Crystal, Space group, Case, Functional, Remark, Result
PuGe2O6, "C2/c, No. 15", Pu-site Ru (Ru(Pu)), ML-r2SCAN with HSE06 band edges, further charges may be stable, transition level above valence band (0/-1) 2.78 eV
In0.5Ga0.5As0.9375P0.0625–Al0.3125Ga0.6875As0.8125P0.1875 heterointerface on InP(001), -, -, ML-HSE06+SOC, this method failed a lab check, electron barrier from the first layer into the second 0.53 eV
solid solution of oxygen in molybdenum at a temperature of 600 K, -, -, ML-DFT-r2SCAN, -, free energy of segregation to grain boundaries -2.68 eV
FeMgLaSrO6, "P21/m, No. 11", (001)-oriented surface, ML-r2SCAN+rVV10, -, surface energy 1.53 J/m²
amorphous Ge0.21As0.17Te0.62, -, -, ML-r2SCAN+rVV10, a learned potential made the glass, formation energy 0.08 eV/atom
VTaO5, "Cccm, No. 66", -, ML-r2SCAN+rVV10, -, bulk modulus 109 GPa
Au5Ni5Mg2, "C2/m, No. 12", -, ML-DFT-r2SCAN, -, shear modulus 46.2 GPa
Na2F5, "R-3m, No. 166", (01-15)-oriented surface, ML-r2SCAN+rVV10, -, surface energy 0.28 J/m²
amorphous Ti0.7Ge0.27Ta0.03O2.015, -, -, ML-r2SCAN+rVV10, a learned potential made the glass, Young's modulus 98 GPa
ZrCrF6, "I4/mmm, No. 139", (103)-oriented surface, ML-r2SCAN+U, -, surface energy 0.33 J/m²
Ni18Tc6Cu4Sr7O41, "P-3m1, No. 164", -, ML-r2SCAN+U, -, formation energy -1.66 eV per atom
amorphous Al40Si35P17Te8 oxide, -, -, ML-r2SCAN+rVV10, a learned potential made the glass, formation energy -2.80 eV/atom